Predictions of a model fitted to DFT for possibly hypothetical materials (not calculations)

potassium cadmium protactinium oxide (K3Cd2PaO6) in C2/m, monoclinic / ML-r2SCAN / electronic dielectric permittivity εel (r2SCAN meta-GGA) 3.72
BaSrSi2O6 (111) in Cmcm, orthorhombic / ML-r2SCAN / E_surf 0.88 J/m^2
KSc(OH)4 bilayer / ML-r²SCAN+rVV10 (remark: this method failed a lab check) / interlayer separation energy 0.492 J/m^2
RbF(100) [Fm-3m] on a Cu2O(111) [Pn-3m] substrate / ML-r²SCAN+rVV10 (remark: this method failed a lab check) / work of interfacial separation 0.67 J/m^2